Estimates, from a fitted model

# ML-estimated formation energy [eV/atom]; ML-estimated melting point T_m [K]; ML-estimated bulk modulus [GPa]; ML-estimated Debye temperature [K]
Hg7Ge2Se11: -0.27 964 38 150
Mg6O5: -2.98 2717 150 880
Na2SrGe2O6: -2.30 1326 61 380
HoCr4Al8: -0.26 1640 110 510
samarium beryllium fluoride SmBe3F9: -3.81 925 50 390
praseodymium silicide PrSi3: -0.50 1450 80 400
Mn20H30NO3: -0.31 1027 70 480
rubidium bismuth chloride RbBiCl4: -1.46 677 16 140
NiP2O6 (space group P-31m): -2.17 1338 100 610
intermetallic CsPt: -0.16 1019 25 110
Ti0.99As0.01O2: -3.25 2055 210 750
K5Fe3F14: -2.86 1012 38 350
V3Sr2HSe9: -1.05 1079 36 200
scandium chloride Sc2Cl: -1.31 1560 61 350
erbium cobalt telluride ErCoTe3: -0.82 1347 50 200
tantalum aluminum silicide TaAlSi: -0.47 2031 170 440
MgTiF6 (magnesium fluorotitanate) (space group R-3): -3.71 1037 23 450
WFeZn4V4O18: -2.15 1365 110 410
CsIBr2: -1.17 566 9 100
SrTaN2: -1.50 2506 190 470
CeZnS3: -1.70 1475 67 290
V2ZnC: -0.42 1905 170 580
AgAsH6: 0.21 357 15 230
Ge51O14: -0.44 805 47 270
intermetallic Hf3Rh (space group I-42m): -0.55 1768 130 180
TbBrO: -3.27 1652 48 240
Pt2Rh (space group Fm-3m): 0.01 2009 280 310
gallium sulfide Ga3S5: -1.03 1382 46 310
BaSO3: -2.48 1314 52 290
Se2.9Fe0.1O4: -0.78 628 30 240
MoZn2K2Br6Cl4: -1.36 639 14 150
Hf0.6Zr0.4N0.56: -1.52 2679 190 380